| compound | space group | theory | high-frequency relative permittivity |
|---|---|---|---|
| ZnTiSb2O6 | Pm | ML-HSE06 | 4.52 |